# Machine-learning estimates for known or invented materials (not calculations)

We ran ML-r²SCAN on V2Cr3Ga10Pt40 (C2/m) and found that its average interband ε₂ between 800 and 2500 nm is 54.6. We ran ML-r2SCAN+rVV10 on La3Y2O6 (Cmcm) and found that its average interband ε₂ between 800 and 2500 nm is 11.7.